Task: estimate the ML-DFT-HSE06 result for trigonal Sr3Mn2ScO9 (space group P-3m1, #164).
Answer: predicted band gap 0.00 eV